Surrogate-model predictions

film of Ga (010) on Re-ended ReB2 (0001)
functional: ML-predicted r2SCAN+rVV10
remark: this method has passed no lab check, and failed one on pairs that react
interfacial cleavage energy: 3.63 J m-2

monoclinic NbSb2 (001) on top of face-centered cubic Rh (111)
functional: ML-predicted r2SCAN+rVV10
work of separation (WoS): 4.04 J m-2

Pm-3m TiRe(111) on I4/mmm Bi2O2Se(101)
functional: ML-predicted r2SCAN+rVV10
remark: this method failed a lab check: work of separation
work of separation (WoS): 3.06 J m-2

tetragonal Ba3SiO5 (001) on top of rhombohedral NaRhO2 (10-14)
functional: ML-predicted r2SCAN+rVV10
work of separation (WoS): 0.75 J m-2

cubic Ir3Ge7 (100) on top of L12 ThRh3 (100)
functional: ML-predicted r2SCAN+rVV10
work of separation (WoS): 4.55 J m-2

cubic antiperovskite Na3OCl (110) on top of half-Heusler TmNiSb (110)
functional: ML-predicted r2SCAN+rVV10
work of separation (WoS): 1.31 J m-2

cubic Laves phase NdMg2 (111) on top of hexagonal Ru (10-10)
functional: ML-predicted r2SCAN+rVV10
work of separation (WoS): 3.79 J m-2

cubic HoTe (100) on top of cubic AuZn (110)
functional: ML-predicted r2SCAN+rVV10
work of separation (WoS): 1.44 J m-2

tetragonal MnAl (001) on top of rhombohedral CsICl2 (11-20)
functional: ML-predicted r2SCAN+rVV10
remark: this method failed a lab check: work of separation
work of separation (WoS): 1.27 J m-2

monoclinic NbSb2 (20-1) on top of rock-salt NbN (100)
functional: ML-predicted r2SCAN+rVV10
work of separation (WoS): 1.3 J m-2

cubic SrS (100) on top of tetragonal AgInS2 (110)
functional: ML-predicted r2SCAN+rVV10
work of separation (WoS): 0.64 J m-2

tetragonal Nb3Si (100) on top of hexagonal Zn (0001)
functional: ML-predicted r2SCAN+rVV10
work of separation (WoS): 2.92 J m-2

hexagonal Hf5Ge3 (10-11) on top of pyrite CuS2 (110)
functional: ML-predicted r2SCAN+rVV10
work of separation (WoS): 4 J m-2

I222 Ag2BaSnSe4(010) on Fdd2 Ag2O3(110)
functional: ML-predicted r2SCAN+rVV10
work of separation (WoS): 1.7 J m-2

hexagonal Re (10-10) on top of monoclinic Ni3Sn4 (001)
functional: ML-predicted r2SCAN+rVV10
work of separation (WoS): 3.62 J m-2

hexagonal Zn (0001) on top of B2 HoHg (111)
functional: ML-predicted r2SCAN+rVV10
work of separation (WoS): 2.05 J m-2